# Machine-learning estimates for known or invented materials (not calculations)

formula  symmetry  case  functional  energy to exchange two nearby atoms [eV]
LiV<sub>15</sub>C<sub>8</sub>  Cm  Li/V site exchange, charge: 0  ML-r²SCAN  1.73